Task: estimate the ML-r²SCAN result for MnCu8(301) [I4/mmm, No. 139].
Answer: O adsorption energy (r2SCAN) -0.1 eV

Task: estimate the ML-RPBE result for HfSc4N4(001) [I4/m, No. 87].
Answer: C adsorption energy (RPBE) 0.2 eV

Q: What does ML-RPBE give for the (0001) surface of TiAs [P63/mmc]?
A: The Cl adsorption energy (RPBE) is -2.3 eV.

Task: estimate the ML model of the study of adsorption in HSE06+D4 (starting from r²SCAN's structures) result for Au2Zn8Sn(10-1) [C2/m, No. 12].
Answer: adsorption energy E_ads of OH calculated using HSE06 with the D4 dispersion correction -0.3 eV

Q: What does ML-RPBE give for the (101) surface of MgCo2O4 [I41/a]?
A: The DFT-RPBE OH adsorption energy is -0.2 eV.

Q: What does ML-RPBE give for ZrMoN(110) [P4/nmm, No. 129]?
A: The H adsorption energy (RPBE) is -0.9 eV.

Q: What does ML-r²SCAN give for the (310) surface of BaCu4Al2 [I4/mcm]?
A: The r2SCAN-calculated adsorption energy E_ads for OH is -1.8 eV.

Task: estimate the ML-RPBE result for RaSrTi2O6(101) [P4/mmm, No. 123].
Answer: O adsorption energy (RPBE) 2.3 eV

Q: What does an ML model of the study of adsorption in HSE06 (starting from r²SCAN's structures) give for Cs2TeO4(210) [Pnma, No. 62]?
A: The energy of adsorption of H2O from the Heyd–Scuseria–Ernzerhof (HSE06) functional is -0.7 eV.

Q: What does an ML model of the study of adsorption in HSE06 (starting from r²SCAN's structures) give for SrBe2B(100) [C2/m, No. 12]?
A: The energy of adsorption of OH from the Heyd–Scuseria–Ernzerhof (HSE06) functional is -2.3 eV.

Task: estimate the ML model of the study of adsorption in HSE06+D4 (starting from r²SCAN's structures) result for the (01-114) surface of Hf2TaMoC4 [R-3m].
Answer: energy change on hydrogen adsorption using the HSE06 hybrid functional with Grimme's D4 dispersion -0.6 eV

Q: What does ML-RPBE give for TiFe4Al(111) [F-43m, No. 216]?
A: The S adsorption energy (RPBE) is -2.5 eV.

Q: What does ML-RPBE give for Ca2NiSn2(203) [C2/m, No. 12]?
A: The DFT-RPBE COOH adsorption energy is -1.4 eV.

Q: What does ML-r²SCAN give for Zr8Pt3Ag(001) [P4/mmm, No. 123]?
A: The r2SCAN-calculated adsorption energy E_ads for OOH is 2.2 eV.

Q: What does ML-RPBE give for CuZn2(211) [Imma, No. 74]?
A: The DFT-RPBE OH adsorption energy is 0.0 eV.

Q: What does an ML model of the study of adsorption in HSE06 (starting from r²SCAN's structures) give for CaPt3O4(110) [Pm-3n, No. 223]?
A: The energy of hydrogen adsorption with the Heyd–Scuseria–Ernzerhof (HSE06) functional is -1.3 eV.

Q: What does ML-BEEF-vdW, on RPBE's structures give for the (021) surface of Y4AsP3 [Cmmm]?
A: The adsorption energy ΔE_O calculated with the BEEF-vdW functional is -0.2 eV.

Task: estimate the ML-r²SCAN result for Sr4GaSn3(100) [Pmm2, No. 25].
Answer: r2SCAN-calculated adsorption energy E_ads for OH -2.2 eV

Task: estimate the ML-BEEF-vdW, on RPBE's structures result for the (111) surface of PtTe4 [C2/m].
Answer: BEEF-vdW-computed energy of adsorption for CH3 1.1 eV

Task: estimate the ML-RPBE result for UCo3(101) [I-4m2, No. 119].
Answer: S adsorption energy (RPBE) -2.4 eV

Task: estimate the ML-RPBE result for the (110) surface of Sc3ZrN [P2/m].
Answer: N adsorption energy (RPBE) -3.0 eV

Task: estimate the ML-RPBE result for TaFeRuGa(110) [F-43m, No. 216].
Answer: DFT-RPBE CH3 adsorption energy 0.3 eV

Task: estimate the ML-RPBE result for Pd2CuH2(001) [I4/mmm, No. 139].
Answer: H adsorption energy (RPBE) -0.1 eV

Task: estimate the ML-BEEF-vdW, on RPBE's structures result for the (123) surface of Ti5CrSb6 [Immm].
Answer: adsorption energy ΔE_O calculated with the BEEF-vdW functional -1.8 eV

Task: estimate the ML-RPBE result for ScLaN2(10-10) [P63/mmc, No. 194].
Answer: H adsorption energy (RPBE) -0.4 eV

Q: What does an ML model of the study of adsorption in HSE06+D4 (starting from r²SCAN's structures) give for Cs5GeP3(001) [Pnma, No. 62]?
A: The energy change on sulfur adsorption using the HSE06 hybrid functional with Grimme's D4 dispersion is -1.6 eV.

Task: estimate the ML model of the study of adsorption in HSE06 (starting from r²SCAN's structures) result for CuPd5Se8(110) [F-43m, No. 216].
Answer: energy of hydrogen adsorption with the Heyd–Scuseria–Ernzerhof (HSE06) functional -0.2 eV

Task: estimate the ML model of the study of adsorption in HSE06+D4 (starting from r²SCAN+rVV10's structures) result for CaPd2Sn(110) [Pmmn, No. 59].
Answer: energy change on oxygen adsorption using the HSE06 hybrid functional with Grimme's D4 dispersion -0.4 eV

Q: What does ML-RPBE give for Eu2InSbO7(121) [Imma, No. 74]?
A: The H adsorption energy (RPBE) is -1.4 eV.

Task: estimate the ML-BEEF-vdW, on RPBE's structures result for LaTe(100) [Fm-3m, No. 225].
Answer: adsorption energy ΔE_O calculated with the BEEF-vdW functional -1.3 eV

Task: estimate the ML model of the study of adsorption in HSE06+D4 (starting from r²SCAN's structures) result for Ca3Rh4Si4(100) [I-43m, No. 217].
Answer: energy change on sulfur adsorption using the HSE06 hybrid functional with Grimme's D4 dispersion -2.8 eV

Task: estimate the ML model of the study of adsorption in HSE06 (starting from r²SCAN's structures) result for the (112) surface of HfFeSn [I4/mmm].
Answer: energy of adsorption of OH from the Heyd–Scuseria–Ernzerhof (HSE06) functional -1.7 eV